Estimates for ideal, clean interfaces

At the ML-estimated r2SCAN+rVV10 level, Pnnm PtGe2(110)/Pm-3m Ti3AlN(110) shows a work of separation of 4.42 J/m².